UMo6Sb8 [R-3] / ML-DFT-HSE06 / predicted energy band gap 0.00 eV
Ti3C2Cl2/ML ZrS2 junction / ML-r2SCAN+rVV10 with HSE06 band edges (remark: this method failed a lab check) / φBn 0.25 eV
amorphous AlNH (atomic ratio Al:N:H = 57:24:19, ρ = 2.293 g/cm³) / ML-DFT-r2SCAN (remark: a learned potential made the glass) / static dielectric constant 10.8
aluminium [I41/amd, no. 141], dilute limit of C doping / ML-DFT-r2SCAN / ΔH_sol (elemental solute reference) 1.53 eV